According to ML-r2SCAN meta-GGA, Sr₂ThSi₈O₂₀ (I422, tetragonal) has a largest longitudinal d of 0.2 pC/N.

At the ML-r²SCAN+rVV10 and r²SCAN level, Ca₂BeZn₂HgS₆ (P6₃mc, hexagonal) shows a largest longitudinal d of 8.1 pC/N.